Estimates for ideal, clean interfaces

P63/mmc Re(0001) on Pm-3m LaPb3(111) / estimated r²SCAN+rVV10 / work of separation: 2.5 J/m²
TaN (11-20) (P-6m2)/CuInS2 (101) / estimated r²SCAN+rVV10 (remark: this method failed a lab check: work of separation) / work of separation: 2.33 J/m²
Al (111)–rutile-structured SiO2 (110) interface / estimated r²SCAN+rVV10 (remark: this method failed a lab check: a work of adhesion's change between two substrates) / work of separation: 0.82 J/m²
P21/m HfTe3(001) on P6/mmm SrAg5(0001) / estimated r²SCAN+rVV10 / work of separation: 1.1 J/m²
tetragonal PbTiO3 (100)/AlInP2 (001) [zincblende (100)] / estimated r²SCAN+rVV10 / work of separation: 1.19 J/m²
Ni3C (10-14)/ZnWO4 (111) / estimated r²SCAN+rVV10 (remark: this method failed a lab check: work of separation) / work of separation: 1.66 J/m²
NaLuS2 (10-14)/Cu3VSe4 (110) / estimated r²SCAN+rVV10 / work of separation: 0.81 J/m²
Nb3Se4 (10-10)/MgCu2 (100) / estimated r²SCAN+rVV10 / work of separation: 1.44 J/m²